# Approximate values from a learned model (not first-principles results)

Q: What does ML-r2SCAN give for Gd on an AlP(001) substrate?
A: The interface energy is -2.07 J/m².

Q: What does ML-r2SCAN give for NiZn on a BeTe(110) substrate?
A: The interface energy is 0.99 J/m².

Q: What does ML-r2SCAN give for Zr2Pd on AlGaN2(0001)?
A: The interface energy is -0.47 J/m².

Q: What does ML-r2SCAN give for ZrB2 on CdSe(0001)?
A: The interface energy is 0.67 J/m².

Task: estimate the ML-r2SCAN result for Pd2B on a Ge(111) substrate.
Answer: interface energy 0.19 J/m²

Task: estimate the ML-r2SCAN result for LaSe on an AlGaAs2(001) substrate.
Answer: interface energy 0.32 J/m²

Q: What does ML-r2SCAN give for Au3In on a Ga2AsSb(110) substrate?
A: The interface energy is 0.31 J/m².

Task: estimate the ML-r2SCAN result for Ho on Ga2AsSb(001).
Answer: interface energy -3.36 J/m²

Q: What does ML-r2SCAN give for Hf2Ni on an AlGaN2(10-10) substrate?
A: The interface energy is -0.94 J/m².

Q: What does ML-r2SCAN give for HfSi on a β-Ga2O3(-201) substrate?
A: The interface energy is -2.30 J/m².

Task: estimate the ML-r2SCAN result for YC2 on a CdZnTe2(110) substrate.
Answer: interface energy -0.34 J/m²

Task: estimate the ML-r2SCAN result for MoNi4 on a Si(111) substrate.
Answer: interface energy -0.95 J/m²

Task: estimate the ML-r2SCAN result for AuSb2 on SiGe(110).
Answer: interface energy 0.69 J/m²

Task: estimate the ML-r2SCAN result for YAg on a BAs(001) substrate.
Answer: interface energy -0.85 J/m²

Task: estimate the ML-r2SCAN result for Sc on ZnO(0001).
Answer: interface energy -7.10 J/m²

Q: What does ML-r2SCAN give for P on ZnO(0001)?
A: The interface energy is -0.10 J/m².

Task: estimate the ML-r2SCAN result for MgAg on BeTe(001).
Answer: interface energy 0.13 J/m²

Q: What does ML-r2SCAN give for Pd2As on a Cd2SeTe(110) substrate?
A: The interface energy is 0.56 J/m².

Task: estimate the ML-r2SCAN result for ScRh on an In2AsP(001) substrate.
Answer: interface energy 0.21 J/m²

Q: What does ML-r2SCAN give for Ta2Se on an In2AsP(001) substrate?
A: The interface energy is 0.20 J/m².

Task: estimate the ML-r2SCAN result for NiSi2 on 6H-SiC(0001).
Answer: interface energy 1.57 J/m²

Q: What does ML-r2SCAN give for Ta2Ni on Ge(110)?
A: The interface energy is 0.73 J/m².

Task: estimate the ML-r2SCAN result for CrB2 on an AlGaSb2(001) substrate.
Answer: interface energy 1.44 J/m²

Q: What does ML-r2SCAN give for NbH2 on a ZnSe(001) substrate?
A: The interface energy is 0.79 J/m².